Machine-learning estimates, not calculations

* face-centered cubic Ag(111)/trigonal Li₂CeP₂(101̄1): ML-estimated r2SCAN+rVV10 (remark: this method failed a lab check: work of separation) work of separation 1.21 J/m²
* trigonal Si₃N₄(101̄0)/hexagonal CaP(101̄0): ML-estimated r2SCAN+rVV10 work of separation 2.9 J/m²